Within ML-r2SCAN, tetragonal La6PdZn (space group I4/mmm, No. 139) is found to have an interband part of Im ε(ω) at a photon energy of 3 eV of 8.7.
monoclinic SrCrSiAg (space group P21/m, No. 11) was studied in ML-r2SCAN, where its Poisson's ratio equals 0.278.